Machine-learning estimates, not calculations

ML-r2SCAN gives Ni hopping between interstitial positions in 4H-SiC (charge state +1) a migration barrier of 1.69 eV.

estimated HSE06 gives a complex of Hf-site Ta and the Ni interstitial (Ta_Hf–Niᵢ) in ferroelectric orthorhombic HfO₂ a pairing energy ((Ta_Hf-Niᵢ)⁻³ from Ta_Hf⁻³ + Niᵢ⁰, isolated defects minus complex) of 1.1 eV.

ML-predicted r2SCAN gives Mo migration by the interstitial mechanism in Al2O3 (space group C2/m) (θ-phase, charge +1) a migration barrier of 0.62 eV.